Surrogate-model predictions

We ran ML-estimated HSE06 hybrid DFT on a defect pair of a substitutional tellurium impurity at the carbon site and a substitutional phosphorus impurity at the silicon site in 4H-SiC and found that its pair binding energy (positive if bound) for P_Si⁺ + Te_C⁰ → (P_Si-Te_C)⁺ is 0.85 eV.
We ran surrogate HSE06 hybrid DFT on Cr migration by the interstitial mechanism in Ga2O3 [C2/m] (β-phase, charge +4) and found that its migration barrier is 1.19 eV.
We ran surrogate HSE06 hybrid DFT on a defect pair of an interstitial iron atom and a substitutional silicon impurity at the boron site in h-BN [P63/mmc] and found that its pair binding energy (positive if bound) for Fermi level at the conduction band minimum is 1.14 eV.
When interstitial H next to interstitial Li in HfO2 [Pca21] is calculated with surrogate HSE06 hybrid DFT (remark: shallow levels aren't counted), the (0/2-) thermodynamic transition level above the valence band edge is 5.56 eV.
We ran ML-HSE06 hybrid DFT on Ca on Y's site next to interstitial Cu in cubic Y2O3 [Ia-3] and found that its pair binding energy (positive if bound) for Ca_Y⁻ + Cu_i²⁺ → (Ca_Y-Cu_i)⁺ is 0.89 eV.
When Ta migration by the interstitial mechanism in In2O3 [Ia-3] (bixbyite, charge +2) is calculated with ML-estimated r2SCAN meta-GGA, the migration barrier is 1.72 eV.
When Ag on Si's site next to F on Si's site in diamond cubic Si [Fd-3m] is calculated with ML-predicted HSE06 hybrid DFT (remark: shallow levels aren't counted), the (0/-) thermodynamic transition level above the valence band edge is 0.92 eV.
When Ti migration by the interstitial mechanism in ZnTe [F-43m] (zinc-blende, charge +3) is calculated with ML-estimated r2SCAN meta-GGA, the migration barrier is 1.16 eV.
We ran ML-HSE06 hybrid DFT on a defect pair of a substitutional fluorine impurity at the nitrogen site and a substitutional barium impurity at the gallium site in GaN (remark: shallow levels aren't counted) and found that its (2+/+) thermodynamic transition level above the valence band edge is 0.1 eV.
We ran ML-estimated HSE06 hybrid DFT on As on N's site next to B on Al's site in wurtzite AlN [P63mc] (remark: shallow levels aren't counted) and found that its (+/0) thermodynamic transition level above the valence band edge is 1.46 eV.
When P on O's site next to interstitial H in θ-Al2O3 [C2/m] is calculated with ML-estimated HSE06 hybrid DFT, the pair binding energy (positive if bound) for P_O⁺ + H_i⁺ → (P_O-H_i)²⁺ is -0.07 eV.
We ran ML-predicted HSE06 hybrid DFT on a defect pair of a substitutional arsenic impurity at the silicon site and a substitutional arsenic impurity at the germanium site in zinc-blende SiGe (an ordered alloy) and found that its pair binding energy (positive if bound) for As_Ge⁺ + As_Si⁺ → (As_Ge-As_Si)²⁺ is -0.57 eV.
When Cr migration by the interstitial mechanism in YF3 [Pnma] (orthorhombic, charge +2) is calculated with estimated HSE06 hybrid DFT, the migration barrier is 1.63 eV.
We ran ML-estimated HSE06 hybrid DFT on a defect pair of an interstitial fluorine atom and a substitutional chlorine impurity at the oxygen site in sinoite (Si2N2O) and found that its pair binding energy (positive if bound) for neutral defects is 5.63 eV.
We ran ML-predicted r2SCAN meta-GGA on the titanium–vacancy pair moving on the beryllium sublattice in BeO [P63mc] (wurtzite, q=-2) and found that its migration barrier is 2.3 eV.
We ran surrogate HSE06 hybrid DFT on Al on La's site next to interstitial Ni in hexagonal La2O3 [P-3m1] and found that its pair binding energy (positive if bound) for Al_La⁰ + Ni_i⁰ → (Al_La-Ni_i)⁰ is 0.71 eV.